Machine-learning estimates, not calculations

Pna2_1 BiInO3 (100)/R-3m Ba3As2O8 (01-12)
functional: ML-r²SCAN+rVV10
work of separation per unit area: 0.78 J/m^2

P-3m1 Hf2N2S (01-11)/P-3m1 CaZn2As2 (0001)
functional: ML-r²SCAN+rVV10
work of separation per unit area: 0.64 J/m^2

Fm-3m LaBi(100) on Fm-3m CoSi2(111)
functional: ML-r²SCAN+rVV10
work of separation per unit area: 1.58 J/m^2

Cc Cu2SiSe3 (010)/Cmcm Gd3NbO7 (111)
functional: ML-r²SCAN+rVV10
work of separation per unit area: 1.18 J/m^2

Pnma SrRuO3(010) on F-43m LiZnP(110)
functional: ML-r²SCAN+rVV10
remark: this method failed a lab check: work of separation
work of separation per unit area: 1.71 J/m^2

Fm-3m PrH2(110) on Cmcm NbB(001)
functional: ML-r²SCAN+rVV10
work of separation per unit area: 2.24 J/m^2

I4/mmm ZrH2 (101)/P6_3/mmc Cr2AlC (10-10)
functional: ML-r²SCAN+rVV10
work of separation per unit area: 1.78 J/m^2

Im-3m W (110)/Pm-3m YZn (111)
functional: ML-r²SCAN+rVV10
work of separation per unit area: 3.4 J/m^2

P2_13 PdGa (100)/Fm-3m Pt (100)
functional: ML-r²SCAN+rVV10
work of separation per unit area: 3.72 J/m^2

Fm-3m Ni (100)/Fm-3m Rb2O (111)
functional: ML-r²SCAN+rVV10
remark: this method failed a lab check: work of separation
work of separation per unit area: 0.62 J/m^2

Cmcm ScGe(001) on R-3m Cs2O(10-14)
functional: ML-r²SCAN+rVV10
remark: this method failed a lab check: work of separation
work of separation per unit area: 1.24 J/m^2

Pm-3m YPd3 (110)/P6/mmm LaCu2 (10-10)
functional: ML-r²SCAN+rVV10
work of separation per unit area: 3.44 J/m^2